Surrogate-model predictions

Xe (100) deposited on Bi2Se3 (0001); ML-predicted r²SCAN+rVV10; ideal work of separation (W_sep): 0.2 J m⁻²
K(110) on VC(001) (rock salt structure); ML-predicted r²SCAN+rVV10 (remark: this method has passed no lab check, and failed one on pairs that react); separation work: 0.8 J m⁻²
In (110) deposited on Ag3PSe4 (010); ML-predicted r²SCAN+rVV10 (remark: this method failed a lab check: work of separation); ideal work of separation (W_sep): 0.6 J m⁻²
CoSi2 (111) deposited on Sb (0001); ML-predicted r²SCAN+rVV10; ideal work of separation (W_sep): 0.8 J m⁻²